Predictions of a model fitted to DFT for known or invented materials (not calculations)

We ran an ML model of a learned potential on a-Si0.66Al0.22Y0.12OxNy (N/(N+O) = 0.05) and found that its density is 2.7 g/cm³.

When a-As21Sb5Si19Te55 is calculated with an ML model of a learned potential, the density is 4.8 g/cm³.

When a-La0.39Si0.34Sc0.27O1.67 is calculated with an ML model of a learned potential, the density is 4.5 g/cm³.

We ran an ML model of a learned potential on amorphous Sb oxynitride with 23% N and found that its density is 5.1 g/cm³.

When amorphous La59As33Mg8 oxide is calculated with an ML model of a learned potential, the density is 5.3 g/cm³.

We ran an ML model of a learned potential on a-Si0.48Y0.31Sc0.21OxNy (N/(N+O) = 0.23) and found that its density is 3.8 g/cm³.

We ran an ML model of a learned potential on a-Ga12Ge13Sb8Se67 and found that its density is 4.5 g/cm³.

When amorphous Sr49Si33Pd18 oxide is calculated with an ML model of a learned potential, the density is 3.9 g/cm³.

When a-Ge13S36Si51 is calculated with an ML model of a learned potential, the density is 2.6 g/cm³.

When amorphous Si88Y12 oxide is calculated with an ML model of a learned potential, the density is 2.5 g/cm³.

We ran an ML model of a learned potential on a-As29Ge26Mg8S37 and found that its density is 3.6 g/cm³.

When amorphous Ge87Y13 oxide is calculated with an ML model of a learned potential, the density is 3.5 g/cm³.

We ran an ML model of a learned potential on amorphous Si73Ta21Sc6 oxide and found that its density is 3.3 g/cm³.

We ran an ML model of a learned potential on amorphous La65Si27Ti8 oxide and found that its density is 5.2 g/cm³.

We ran an ML model of a learned potential on a-Si0.69Al0.25Y0.06OxNy (N/(N+O) = 0.2) and found that its density is 2.7 g/cm³.

When a-Si0.65Al0.28Sr0.07O1.79 is calculated with an ML model of a learned potential, the density is 2.5 g/cm³.

We ran an ML model of a learned potential on a-Si0.4Sc0.32Al0.15La0.13OxNy (N/(N+O) = 0.21) and found that its density is 3.7 g/cm³.

We ran an ML model of a learned potential on a-As10S20Si19Te51 and found that its density is 4.1 g/cm³.

We ran an ML model of a learned potential on a-Ga13S52Se21Si14 and found that its density is 2.7 g/cm³.

When amorphous Si78La22 oxynitride with 16% N is calculated with an ML model of a learned potential, the density is 3.4 g/cm³.

We ran an ML model of a learned potential on a-Si0.61Y0.29Al0.1OxNy (N/(N+O) = 0.11) and found that its density is 3.3 g/cm³.

We ran an ML model of a learned potential on a-Si0.64Sr0.22Ti0.08Ta0.06O1.81 and found that its density is 3.2 g/cm³.

When a-As34Sb7Se40Si19 is calculated with an ML model of a learned potential, the density is 3.9 g/cm³.

We ran an ML model of a learned potential on amorphous Si65Mg31Y4 oxide and found that its density is 2.5 g/cm³.